Rough figures, taken from calculations and perturbed at random.

Note on interstitial Sn diffusion in ordered crystalline indium gallium zinc oxide (doubly positive) (remark: r2SCAN's barrier changed by -0.48 eV from the smaller supercell to the larger, so it may not be converged in the cell's size; In r2SCAN a form with the displaced host atom further from the guest, or the host further rearranged, lies up to 0.3 eV below the lowest compact form): migration energy along [0 1 0] with approximate HSE06 is about 1.56 eV.
At the approximate r2SCAN level, the work per unit area to separate the interface without relaxation for crystalline HfN on amorphous ZrO2 (remark: a learned potential made the glass) is 3.36 J m⁻².
Evaluating the segregation energy E$_{seg}$ from the bulk for sample 23 of the junction between amorphous Ti$_{0.50}$Si$_{0.50}$ and the underlying Si with one Sb atom in an interstice of the film (site 1, coordination shell of 4 Ti and 5 Si) with approximate r²SCAN (Ansatz, unrelaxed, spin orbit: False) gives about 0.34 eV.
Approximate r2SCAN | the complex formed by La on the Zr site and La on the Zr site in monoclinic zirconium oxide (P2$_1$/c, monoclinic) (remark: the host may rearrange around La_Zr–La_Zr(+2); the host may rearrange around La_Zr–La_Zr(0)) | (2+/0) CTL above the VBM | -0.3 eV
Approximate r²SCAN+rVV10 with HSE06 band edges puts the hole barrier from HfS$_2$ into AlSb for trigonal HfS$_2$(0001) grown on cubic AlSb(110) at -1.12 eV.
Our approximate PBE0 estimate of the (-/2-) CTL above the VBM for the complex formed by an O vacancy and Si on the Hf site in m-hafnium dioxide is about 6.0 eV.
The association energy (energy cost of separating the pair) for Fermi level at the host's own trapped hole's level for Cl on O's site next to Si on Ga's site in beta-Ga2O3 (C2/m), according to approximate HSE06, is -0.9 eV.
Turning to a vacancy of La next to a vacancy of O in rhombohedral LaAlO3 (R-3c), the approximate r2SCAN ΔE relative to the closest pair (lowest found, q = -1, d = 4.56 Å) amounts to 0.1 eV.
Entry for interstitial P diffusion in monoclinic hafnium dioxide (singly negative): approximate r2SCAN migration barrier within the (1 0 0) plane = 1.76 eV.
The approximate r2SCAN number for the Q (diffusion) of the Ta–vacancy pair moving on the Ru sublattice in ruthenium metal (Ru) is 4.9 eV.
